formula & space group & theory & volume [Å³ per atom] \\
\hline
Ba$_{2}$Mn$_{12}$Ag$_{10}$CuSb$_{12}$S$_{2}$ & P$\bar{4}$m2 & ML-r²SCAN & 23 \\
Tl$_{4}$VSiIrO$_{2}$ & Cmmm & ML-r²SCAN & 22 \\
CaZnOSe & Cmc2$_{1}$ & ML-HSE & 19 \\
PtCa$_{26}$Bi$_{13}$ & P4mm & ML-r2SCAN+rVV10 & 33 \\
Sc$_{3}$CoGe$_{3}$ & C2/m & ML-r²SCAN & 18 \\
Cs$_{2}$Tl$_{6}$CdO$_{11}$ & Pa$\bar{3}$ & ML-r2SCAN+rVV10 & 16 \\
BaAgAsSe$_{3}$ & P2$_{1}$/m & ML-r2SCAN+rVV10 & 26 \\
TlCrO$_{3}$ & Pnma & ML-r2SCAN+U & 11 \\